Estimates for ideal, clean interfaces

P-6m2 WN(0001) on P63mc Ru7B3(0001) by ML-estimated r2SCAN+rVV10 => work of separation 6.84 J m-2
anti-ThCr2Si2-type La$_2$BiO$_2$ (101) on top of tetragonal K$_2$HgO$_2$ (001) by ML-estimated r2SCAN+rVV10 (remark: this method failed a lab check: work of separation) => work of separation 0.7 J m-2
MgCu2-type ZrW$_2$ (110) on top of Cu3Au-type NbIr$_3$ (110) by ML-estimated r2SCAN+rVV10 => work of separation 6.8 J m-2
α-Co$_2$Si (101) on top of trigonal Ta$_2$C (01$\bar{1}$1) by ML-estimated r2SCAN+rVV10 => work of separation 4.78 J m-2
cubic TaIr$_3$ (110) on top of tetragonal Ti$_2$N (110) by ML-estimated r2SCAN+rVV10 => work of separation 5.65 J m-2
hexagonal Nb$_2$AlC (0001) on top of rhombohedral AgScO$_2$ (0001) by ML-estimated r2SCAN+rVV10 (remark: this method failed a lab check: work of separation) => work of separation 2.46 J m-2
B1 HoAs (100) on top of tetragonal LiOH (001) by ML-estimated r2SCAN+rVV10 (remark: this method failed a lab check: work of separation) => work of separation 0.47 J m-2
anticotunnite Cs$_2$S (100) on top of orthorhombic MgSiN$_2$ (010) by ML-estimated r2SCAN+rVV10 => work of separation 0.55 J m-2
rutile-type RuO$_2$ (100) on top of orthorhombic V$_2$B$_3$ (010) by ML-estimated r2SCAN+rVV10 => work of separation 5.11 J m-2
cubic CsF (100) on top of tetragonal Cu$_2$ZnSiTe$_4$ (001) by ML-estimated r2SCAN+rVV10 => work of separation 0.4 J m-2
cubic Pd$_{13}$Te$_3$ (100) on top of tetragonal CrO$_2$ (100) by ML-estimated r2SCAN+rVV10 => work of separation 1.58 J m-2
C2/m CoGe(001) on P4mm BaTiO3(100) by ML-estimated r2SCAN+rVV10 (remark: this method failed a lab check: work of separation) => work of separation 1.99 J m-2
Fm-3m Cu(111) on Pnma TiSi(001) by ML-estimated r2SCAN+rVV10 => work of separation 2.89 J m-2
tetragonal Ta$_2$B (101) on top of trigonal Ti$_2$O (10$\bar{1}$0) by ML-estimated r2SCAN+rVV10 => work of separation 4.77 J m-2
Pnma SnS(100) on P-4m2 Ga2AsP(100) [zincblende (110)] by ML-estimated r2SCAN+rVV10 => work of separation 0.38 J m-2
Cu3Au(111) on Si2N2O(110) (sinoite structure) by ML-estimated r2SCAN+rVV10 (remark: this method failed its lab check) => work of separation 1.7 J m-2
ZrO$_2$ (001) (baddeleyite type) covered by Ru (0001) by ML-estimated r2SCAN+rVV10 (remark: this method failed a lab check: a work of adhesion's change between two substrates) => work of separation 1.69 J m-2
I4/mmm TaNi2(110) on Fm-3m HgF2(111) by ML-estimated r2SCAN+rVV10 (remark: this method failed a lab check: work of separation) => work of separation 3.23 J m-2
hexagonal YCuO$_2$ (10$\bar{1}$0) on top of tetragonal Bi$_2$O$_2$Se (101) by ML-estimated r2SCAN+rVV10 => work of separation 0.53 J m-2
rhombohedral CdCl$_2$ (0001) on top of monoclinic BiVO$_4$ (110) by ML-estimated r2SCAN+rVV10 => work of separation 0.25 J m-2
orthorhombic LaLuO$_3$ (100) on top of tetragonal PbTiO$_3$ (100) by ML-estimated r2SCAN+rVV10 => work of separation 1.93 J m-2
hexagonal MoC (10$\bar{1}$0) on top of hexagonal Co (10$\bar{1}$0) by ML-estimated r2SCAN+rVV10 => work of separation 4.87 J m-2
monoclinic Nb$_2$Se (100) on top of rhombohedral Al$_2$O$_3$ (11$\bar{2}$3) by ML-estimated r2SCAN+rVV10 (remark: this method failed a lab check: work of separation) => work of separation 1.38 J m-2
F-43m GaN(110) on Pnma ThSe2(100) by ML-estimated r2SCAN+rVV10 => work of separation 0.47 J m-2
hexagonal Ta$_3$AlC$_2$ (0001) on top of cubic K$_2$Pt (111) by ML-estimated r2SCAN+rVV10 (remark: this method failed a lab check: work of separation) => work of separation 2 J m-2
I4/mmm In(110) on P3221 SiO2(10-11) by ML-estimated r2SCAN+rVV10 (remark: this method failed a lab check: work of separation) => work of separation 1.47 J m-2
hexagonal SrAg$_5$ (10$\bar{1}$0) on top of monoclinic CoGe (100) by ML-estimated r2SCAN+rVV10 => work of separation 1.93 J m-2
tetragonal Nb$_4$O$_5$ (201) on top of orthorhombic BaAu$_2$P$_4$ (011) by ML-estimated r2SCAN+rVV10 (remark: this method failed a lab check: work of separation) => work of separation 1.89 J m-2
CsCl-type PrMg (100) on top of Cu3Au-type HfIr$_3$ (111) by ML-estimated r2SCAN+rVV10 => work of separation 3.52 J m-2
cubic LuRh$_2$ (110) on top of tetragonal CuGaS$_2$ (110) by ML-estimated r2SCAN+rVV10 (remark: this method failed a lab check: work of separation) => work of separation 2.08 J m-2
SnO2-ended cubic perovskite-structured BaSnO$_3$ (001) covered by TiN (001) by ML-estimated r2SCAN+rVV10 (remark: this method failed a lab check: a work of adhesion's change between two substrates) => work of separation 2.12 J m-2
body-centered cubic W (110) on top of cubic CoSi (100) by ML-estimated r2SCAN+rVV10 => work of separation 4.62 J m-2